Rough figures, taken from calculations and perturbed at random

[approximate HSE06] 4H-SiC in P63mc, substitutional Al on the Si sublattice paired with a F_C substitution: transition level for +2/0 relative to the VBM = 1.6 eV